Estimates for ideal, clean interfaces

Within ML-r2SCAN+rVV10, cubic HfW2(110) on hexagonal ScB2(10-11) is found to have a work of separation of 4.35 J/m².
Within ML-r2SCAN+rVV10, rhombohedral Ni3S2(10-11) on cubic SrTiO3(100) (remark: this method failed a lab check: work of separation) is found to have a work of separation of 1.2 J/m².
orthorhombic Fe3Al2Si4(001) on tetragonal MoSi2(101) was studied in ML-r2SCAN+rVV10, where its work of separation equals 3.67 J/m².
Pm-3m LiTl(110) on Im-3m V(110) was studied in ML-r2SCAN+rVV10, where its work of separation equals 2.49 J/m².
Within ML-r2SCAN+rVV10, hexagonal C(0001) on rhombohedral AlF3(0001) (remark: this method failed a lab check: work of separation) is found to have a work of separation of 0.21 J/m².
cubic YH2(110) on hexagonal LaGa2(10-11) was studied in ML-r2SCAN+rVV10, where its work of separation equals 1.44 J/m².
Within ML-r2SCAN+rVV10, hexagonal ThNi2(10-10) on cubic LaH2(110) is found to have a work of separation of 2.86 J/m².
hexagonal LaSeF(10-14) on cubic VFeSb(110) was studied in ML-r2SCAN+rVV10, where its work of separation equals 1.74 J/m².
cubic YB12(100) on cubic YMg(100) was studied in ML-r2SCAN+rVV10, where its work of separation equals 3.73 J/m².
P4/mbm Hf3Ge2(110) on Pm-3m ScPd3(100) was studied in ML-r2SCAN+rVV10, where its work of separation equals 3.95 J/m².
W(110)/TiAl-terminated antiperovskite-type Ti3AlC(001) was studied in ML-r2SCAN+rVV10 (remark: this method has passed no lab check, and failed one on pairs that react), where its work of separation equals 4.16 J/m².
Sn(100)/ζ-Fe2N-type Mo2C(111) was studied in ML-r2SCAN+rVV10 (remark: this method has passed no lab check, and failed one on pairs that react), where its work of separation equals 2.55 J/m².
Within ML-r2SCAN+rVV10, tetragonal Sr2ZnN2(110) on monoclinic Ag2ZnSiS4(010) is found to have a work of separation of 0.8 J/m².
R32 Ni3S2(21-31) on P63/mmc Ti3Al(10-10) was studied in ML-r2SCAN+rVV10, where its work of separation equals 3.4 J/m².
Within ML-r2SCAN+rVV10, cubic YIr2(100) on cubic Ar(110) (remark: this method failed a lab check: work of separation) is found to have a work of separation of 0.24 J/m².
tetragonal CoF2(110) on cubic KCl(110) was studied in ML-r2SCAN+rVV10, where its work of separation equals 0.48 J/m².
Within ML-r2SCAN+rVV10, La(111)/S-terminated 211 MAX-type Ti2SC(0001) (remark: this method has passed no lab check, and failed one on pairs that react) is found to have a work of separation of 2.85 J/m².
orthorhombic NiGe(011) on cubic PdGa(100) was studied in ML-r2SCAN+rVV10, where its work of separation equals 2.07 J/m².
cubic MgO(100) on tetragonal Ca4Sb2O(001) was studied in ML-r2SCAN+rVV10, where its work of separation equals 0.48 J/m².
orthorhombic LiC(101) on tetragonal Bi2O2Se(101) was studied in ML-r2SCAN+rVV10, where its work of separation equals 0.56 J/m².
Pnma MgB4(100) on Fm-3m PbS(111) was studied in ML-r2SCAN+rVV10, where its work of separation equals 0.98 J/m².
Within ML-r2SCAN+rVV10, cubic Au(100) on orthorhombic BaCu2Se2(100) (remark: this method failed a lab check: work of separation) is found to have a work of separation of 1.73 J/m².
Within ML-r2SCAN+rVV10, Y(0001)/rock salt-type NaF(001) (remark: this method failed a lab check: a work of adhesion's change between two substrates) is found to have a work of separation of 0.56 J/m².
hexagonal Ti3Al(10-10) on tetragonal AgAlTe2(110) was studied in ML-r2SCAN+rVV10 (remark: this method failed a lab check: work of separation), where its work of separation equals 2.01 J/m².
Within ML-r2SCAN+rVV10, orthorhombic In4Se3(010) on cubic SrS(100) is found to have a work of separation of 0.28 J/m².
cubic Sc3InN(110) on tetragonal HfSiO4(101) was studied in ML-r2SCAN+rVV10 (remark: this method failed a lab check: work of separation), where its work of separation equals 2.39 J/m².
Within ML-r2SCAN+rVV10, rhombohedral Zr3O(10-11) on tetragonal Pd4Se(100) is found to have a work of separation of 4.66 J/m².
Within ML-r2SCAN+rVV10, P63/mmc BaNiO3(11-20) on Fm-3m K2SnCl6(100) is found to have a work of separation of 0.58 J/m².
Within ML-r2SCAN+rVV10, cubic TlBr(100) on tetragonal AgAlSe2(101) is found to have a work of separation of 0.39 J/m².
Within ML-r2SCAN+rVV10, Au(001)/BaO-terminated cubic perovskite-type BaZrO3(001) (remark: this method failed a lab check: a work of adhesion's change between two substrates) is found to have a work of separation of 0.85 J/m².
Within ML-r2SCAN+rVV10, Im-3m Ir3Ge7(110) on R-3m KSmS2(10-14) (remark: this method failed a lab check: work of separation) is found to have a work of separation of 0.87 J/m².
tetragonal YB4(001) on cubic CaTe(100) was studied in ML-r2SCAN+rVV10 (remark: this method failed a lab check: work of separation), where its work of separation equals 1.32 J/m².